Machine-learning estimates for possibly hypothetical materials (not first-principles results):

We ran an ML model of a dielectric-dependent hybrid+SOC on a β-AlGaO₃/β-(In₀.₁₂₅Ga₀.₈₇₅)₂O₃ heterostructure, coherently strained to (010)-oriented β-In₀.₂₅Ga₁.₇₅O₃ (remark: this method failed a lab check) and found that its electron barrier from the first layer into the second is -1.2 eV.
We ran an ML model of a dielectric-dependent hybrid+SOC on a potassium tantalate/Ba₀.₅Pb₀.₅SnO₃ heterostructure, coherently strained to (001)-oriented K₀.₅Ag₀.₅TaO₃ (remark: this method failed a lab check) and found that its electron barrier from the first layer into the second is -0.3 eV.
When a lanthanum gallate/K₀.₅Na₀.₅TaO₃ heterostructure, coherently strained to (001)-oriented KTaO₃ is calculated with an ML model of a dielectric-dependent hybrid+SOC (remark: this method failed a lab check), the electron barrier from the first layer into the second is -1.7 eV.
When Sr0.5Ca0.5TiO3/SrSnO3 on La0.5Bi0.5Al0.75Sc0.25O3(001) is calculated with an ML model of a dielectric-dependent hybrid+SOC (remark: this method failed a lab check), the electron barrier from the first layer into the second is 0.2 eV.
When β-Ga2O3/β-Al0.25In0.5Ga1.25O3 on β-Al0.25In0.25Ga1.5O3(−201) is calculated with an ML model of a dielectric-dependent hybrid+SOC (remark: this method failed a lab check), the electron barrier from the first layer into the second is 0.1 eV.
We ran an ML model of a dielectric-dependent hybrid+SOC on a potassium niobate/BiGa₀.₅Y₀.₅O₃ heterostructure, coherently strained to (001)-oriented La₀.₅Y₀.₅ScO₃ (remark: this method failed a lab check) and found that its electron barrier from the first layer into the second is 1.4 eV.
We ran an ML model of a dielectric-dependent hybrid+SOC on a lanthanum scandate/lanthanum yttrium oxide heterostructure, coherently strained to (001)-oriented KNbO₃ (remark: this method failed a lab check) and found that its electron barrier from the first layer into the second is 0.6 eV.
When a β-(Al₀.₂₅Ga₀.₇₅)₂O₃/β-Al₀.₂₅In₀.₂₅Ga₁.₅O₃ heterostructure, coherently strained to (001)-oriented β-In₀.₅Ga₁.₅O₃ is calculated with an ML model of a dielectric-dependent hybrid+SOC (remark: this method failed a lab check), the electron barrier from the first layer into the second is -0.3 eV.
We ran an ML model of a dielectric-dependent hybrid+SOC on a β-Ga₂O₃/β-(Al₀.₁₂₅Ga₀.₈₇₅)₂O₃ heterostructure, coherently strained to (2̄01)-oriented β-Al₀.₅In₀.₅GaO₃ (remark: this method failed a lab check) and found that its electron barrier from the first layer into the second is 0.2 eV.
We ran an ML model of a dielectric-dependent hybrid+SOC on a La₀.₅Bi₀.₅Al₀.₇₅In₀.₂₅O₃/lead hafnate heterostructure, coherently strained to (001)-oriented PrScO₃ (remark: this method failed a lab check) and found that its electron barrier from the first layer into the second is -0.3 eV.
We ran an ML model of a dielectric-dependent hybrid+SOC on a Ba₀.₅Pb₀.₅Hf₀.₂₅Ti₀.₇₅O₃/Sr₀.₅Pb₀.₅SnO₃ heterostructure, coherently strained to (001)-oriented CaHfO₃ (remark: this method failed a lab check) and found that its electron barrier from the first layer into the second is 0.4 eV.
We ran an ML model of a dielectric-dependent hybrid+SOC on a β-(Al₀.₁₂₅Ga₀.₈₇₅)₂O₃/β-Ga₂O₃ heterostructure, coherently strained to (001)-oriented β-Al₀.₇₅Ga₁.₂₅O₃ (remark: this method failed a lab check) and found that its electron barrier from the first layer into the second is -0.2 eV.
We ran an ML model of a dielectric-dependent hybrid+SOC on a potassium niobate/Sr₀.₅Pb₀.₅ZrO₃ heterostructure, coherently strained to (001)-oriented Sr₀.₅Pb₀.₅Hf₀.₂₅Ti₀.₇₅O₃ (remark: this method failed a lab check) and found that its electron barrier from the first layer into the second is 2.1 eV.
When a β-(In₀.₁₂₅Ga₀.₈₇₅)₂O₃/β-Al₀.₂₅In₀.₂₅Ga₁.₅O₃ heterostructure, coherently strained to (2̄01)-oriented β-AlGaO₃ is calculated with an ML model of a dielectric-dependent hybrid+SOC (remark: this method failed a lab check), the electron barrier from the first layer into the second is 0.2 eV.
When a potassium tantalate/lanthanum lutetium oxide heterostructure, coherently strained to (001)-oriented SrTiO₃ is calculated with an ML model of a dielectric-dependent hybrid+SOC (remark: this method failed a lab check), the electron barrier from the first layer into the second is 3.4 eV.
We ran an ML model of a dielectric-dependent hybrid+SOC on a NaTa₀.₂₅Sb₀.₇₅O₃/PbHf₀.₅Ti₀.₅O₃ heterostructure, coherently strained to (001)-oriented AgNbO₃ (remark: this method failed a lab check) and found that its electron barrier from the first layer into the second is 0.7 eV.
When a barium titanate/La₀.₅Bi₀.₅In₀.₅Lu₀.₅O₃ heterostructure, coherently strained to (001)-oriented Ca₀.₅Pb₀.₅SnO₃ is calculated with an ML model of a dielectric-dependent hybrid+SOC (remark: this method failed a lab check), the electron barrier from the first layer into the second is 1.6 eV.
We ran an ML model of a dielectric-dependent hybrid+SOC on a Ba₀.₅Sr₀.₅Hf₀.₅Ti₀.₅O₃/sodium antimonate heterostructure, coherently strained to (001)-oriented NdGaO₃ (remark: this method failed a lab check) and found that its electron barrier from the first layer into the second is -1.8 eV.
When a lead hafnate/YLuO₃ heterostructure, coherently strained to (001)-oriented SrTiO₃ is calculated with an ML model of a dielectric-dependent hybrid+SOC (remark: this method failed a lab check), the electron barrier from the first layer into the second is 3.2 eV.
When a SrSn₀.₂₅Ti₀.₇₅O₃/strontium stannate heterostructure, coherently strained to (001)-oriented SrSn₀.₅Ti₀.₅O₃ is calculated with an ML model of a dielectric-dependent hybrid+SOC (remark: this method failed a lab check), the electron barrier from the first layer into the second is 0.0 eV.
We ran an ML model of a dielectric-dependent hybrid+SOC on a BaSn₀.₅Ge₀.₅O₃/Ba₀.₅Sr₀.₅ZrO₃ heterostructure, coherently strained to (001)-oriented BaHf₀.₇₅Ge₀.₂₅O₃ (remark: this method failed a lab check) and found that its electron barrier from the first layer into the second is 3.4 eV.
When β-Al0.5Ga1.5O3/β-Al0.75In0.25GaO3 on β-Al0.25Ga1.75O3(010) is calculated with an ML model of a dielectric-dependent hybrid+SOC (remark: this method failed a lab check), the electron barrier from the first layer into the second is 0.0 eV.
When KTaO3/BaSn0.5Ti0.5O3 on PrScO3(001) is calculated with an ML model of a dielectric-dependent hybrid+SOC (remark: this method failed a lab check), the electron barrier from the first layer into the second is 1.1 eV.
We ran an ML model of a dielectric-dependent hybrid+SOC on a K₀.₅Na₀.₅SbO₃/AgTa₀.₅Nb₀.₅O₃ heterostructure, coherently strained to (001)-oriented GdScO₃ (remark: this method failed a lab check) and found that its electron barrier from the first layer into the second is 1.7 eV.